Estimates, from a fitted model

For each compound: ML-estimated Debye temperature Θ_D [kelvin]; ML-estimated melting temperature [kelvins]; ML-estimated volume per atom [Å³]; ML-estimated indentation hardness [GPa]; ML-estimated heat conductivity [W/m·K]
Na₀.₉₆In₀.₀₄: 160, 382, 38.7, 0.119, 80
Ni₀.₉₈Y₀.₀₂: 450, 1699, 11.27, 1.66, 110
LaPt₄Rh [F4̄3m, #216]: 280, 2132, 17.85, 4.73, 22
CoRh₃C [Pm3̄m, #221]: 370, 1511, 11.83, 4.55, 18
Bi₇Pt₃: 180, 924, 26.0, 3.37, 15
Mo₀.₆₃Re₀.₃₇: 380, 2554, 15.22, 7.2, 23
DyTiNi₁₁: 400, 1603, 12.42, 4.75, 23
ZrSiRh: 400, 2343, 15.86, 9.9, 12